Estimated by a model fitted to DFT

## monoclinic HfO2, complex of a beryllium atom at an interstitial site and a copper interstitial
estimated HSE06 results
binding energy (positive if they attract) (Be_i(+2) + Cu_i(+2) → Be_i–Cu_i(+4)): -0.74 eV

## silicon, interstitial Fe beside a Pd_Si substitution
surrogate HSE06 results
binding energy for E_F pinned at the conduction band's bottom: 0.88 eV

## 4H-SiC, nearest-neighbor pair of an extra, interstitial fluorine atom and an extra, interstitial copper atom
ML-HSE06 results
charge-conserving binding energy for Cu_i(-1) + F_i(-1) → Cu_i–F_i(-2): 0.01 eV

## α-Al2O3, nearest-neighbour pair of substitutional Si on the Al site and substitutional Si on the Al site
ML-estimated HSE06 results
energy released by the reaction Si_Al(+1) + Si_Al(+1) → Si_Al–Si_Al(+2): -0.4 eV

## wurtzite GaN, nearest-neighbor pair of a N_i interstitial and Hf replacing a Ga atom
surrogate HSE06 results
binding energy of the pair in charge state +1: 0.57 eV